Surrogate-model predictions

zinc-blende ZnTe, interstitial Ti atom, q = +4; ML-estimated r2SCAN; energy barrier for diffusion (excluding formation) 1.54 eV